Estimates, from a fitted model

# ML-estimated highest Γ-point phonon frequency [wavenumbers]; ML-estimated Debye temperature [K]; ML-estimated volume per atom [Å^3]; ML-estimated enthalpy of formation [eV/at.]; ML-estimated Young modulus [GPa]
Zn3PO5F 1200 434 11.4 -2.26 111
IAsO4 (space group No. 11) 870 242 15.6 -0.90 52
Y2MgZrO6 (space group No. 14) 700 550 12.2 -3.72 219
Co0.66Fe2Cu0.34O4 670 502 10.5 -1.57 158
MgP2H4O4 2500 376 11.9 -1.56 38.5
K4Pt3F16 610 227 15.2 -2.19 33.8
K2Yb2Ti3O10 790 487 12.4 -3.31 183
Ta2AsO5 890 369 13.5 -2.57 168
RbNaCrO4 930 290 16.7 -2.04 37.3
RbB8 1200 838 10.5 -0.11 279
CsPrSi3W2O14 1200 387 14.3 -2.82 117
MnP2S2O12 1500 427 12.4 -1.99 68
NaCuRuF7 650 298 12.9 -2.14 50.0
CeP2Cl2O8 1200 285 16.5 -2.24 45.0
CoGaO3 710 573 9.3 -1.77 268
SO 950 205 19.5 -0.85 16.5
Co2HfO4 720 427 11.3 -2.35 170
Si2H2Se3 2000 171 23 -0.32 17.5
Sr4P2O9 1100 435 14.2 -3.27 108
GdLiTe2 210 193 29 -1.47 48.3
Y3Co5O12 710 563 10.8 -2.36 230
AgP10 550 327 21 -0.06 59
ZnP2O4 1100 345 13.3 -2.02 58
KBr0.92I0.08F4 540 187 17.7 -1.69 19.7